Approximate values from a learned model for real and hypothetical materials.

[ML-r2SCAN+rVV10] film of orthorhombic Cr3C2(001) on cubic KMgF3(100) (remark: this method failed a lab check): separation work = 0.86 J m-2
[ML-r2SCAN+rVV10] K0.68Zn0.23Hf0.09O0.75 glass (remark: a learned potential made the glass): Young's modulus = 34.5 GPa
[ML-r2SCAN+rVV10] B0.48Al0.22Sr0.19Ta0.11O1.52 glass (remark: a learned potential made the glass): Young's modulus = 60 GPa
[ML-r²SCAN] Li4Co3 (Cmmm): estimated bandgap energy = 0.00 eV
[ML-HSE06] normal spinel Li2ZnCl4: estimated bandgap energy = 5.74 eV
[ML-HSE06 on a learned potential's paths] LiMnP (#55), Mn_i diffusion, ion charge: 2, path: the easiest: activation barrier for hopping = 0.81 eV
[ML-r2SCAN with HSE06 band edges] HfRh3 on c-BN(110) (remark: this method failed a lab check): Schottky barrier to the conduction band = 2.97 eV
[ML-r2SCAN+rVV10] Ga2Ge7Se (#119), (100) slab: surface energy = 1.03 J m-2
[ML-r²SCAN] Zr2Ti7Sb2Ir2Rh (#71): G-modulus = 65 GPa
[ML-r²SCAN] Cs3Cr2O8H (#15): estimated bandgap energy = 3.32 eV
[an ML model of a dielectric-dependent hybrid with spin–orbit coupling] NaTa0.75Sb0.25O3/SrHfO3 on CaHfO3(001) (remark: this method failed a lab check): valence band offset (NaTa0.75Sb0.25O3 relative to SrHfO3) = 0.09 eV
[ML-HSE06, on the structure from r2SCANh] BaSn2Ge3O11 (#19): high-frequency dielectric constant (HSE06) = 3.13